Estimated by a model fitted to DFT

## cubic TbHg(100)/orthorhombic Nb₃B₄(001) interface
estimated r2SCAN+rVV10 results
ideal work of separation (W_sep): 3.45 J/m²

## cubic VN(100)/hexagonal CuScO₂(11-22) interface
estimated r2SCAN+rVV10 results
remark: this method failed a lab check: work of separation
ideal work of separation (W_sep): 1.74 J/m²

## face-centered cubic Au(111)/cubic LuPd(110) interface
estimated r2SCAN+rVV10 results
ideal work of separation (W_sep): 2.89 J/m²

## P-4m2 CdZnTe2(001) [zincblende (100)] on R-3m Ca2AsI(10-14)
estimated r2SCAN+rVV10 results
ideal work of separation (W_sep): 0.71 J/m²